Te2Zn2Ge3 (Cmcm) / ML-DFT (r2SCAN) / ρ × λ (worst axis): 298 ×10⁻¹⁶ Ω m²
Rb3PuZr2P2O12 (P1) / ML-DFT (r2SCAN) / splitting between the lowest CB and the next like-spin CB: 0.07 eV
Ti (101̄0) grown on Ca₄P₂O (001) / ML-r2SCAN+rVV10 / interfacial dipole shift: 1.93 eV
Sc3Pt2 (R-3) / ML-DFT (r2SCAN) / interband contribution to ε_2 at 0.75 eV: 47.1